All values below are estimates from a machine-learned model of what the named method would give, not calculations or measurements. Some random noise has been added.

The surrogate HSE06 value of the neutral complex binding energy for a defect pair in β-Ga2O3 with the Au interstitial next to Fe at an interstitial site is 1.1 eV.
Estimated binding energy for the 1NN complex of an added Li atom on top of the layer with a single Se atom replacing S in monolayer WS2 (remark: all defects neutral) (surrogate HSE06): about 0.6 eV.
For a single Sc interstitial at the boundary between SiGe(001) and a film of Y2Au (relaxed from COD 2018284) (remark: an idealized interface), the dopant segregation energy at the surrogate r2SCAN level of theory is about -1.61 eV.
Evaluating the work of separation (relaxed separated slabs minus the joined interface, per unit area, with the impurity on its preferred side) for W(110) in contact with Fe2P-type Pd2Si(11-21) across an interface containing 1.3e15 atoms/cm² of Ti (remark: not checked against measurements) with surrogate r2SCAN gives about 3.59 J/m2.
The surrogate r2SCAN value of the best-site segregation energy (interface minus semiconductor interior) for substitutional Te on the Si site at the interface of Si(111) with an overlayer of Ni5Ga3 (remark: an idealized interface) is -1.2 eV.
In this work, the pair binding energy for Zn at an interstitial site with Te on a host lattice site as its nearest neighbour in Si (Fd-3m) (remark: all defects neutral) at the surrogate HSE06 level is about 0.4 eV.
The surrogate HSE06 number for the complex binding energy (sum of the two neutral formation energies minus that of the neutral pair) of the product of an extra Na atom between lattice sites falling into a vacancy left by a missing Cu atom in cuprite Cu2O is 3.08 eV.
For Al at a site normally held by Si at the buried interface of amorphous Ho2Si2O7-covered Si(001) (remark: an idealized interface; a learned potential made the glass), we find the surrogate r2SCAN dopant segregation energy to be about -0.7 eV.
Using surrogate r2SCAN, we find that the interfacial work of separation (both surfaces relaxed, impurity retained by the one that binds it more strongly) for the interface between La(111) and B-ended Ta2B(001) (CuAl2 structure) containing S at 4.75 monolayer coverage (remark: not checked against measurements) is about 0.1 J/m².
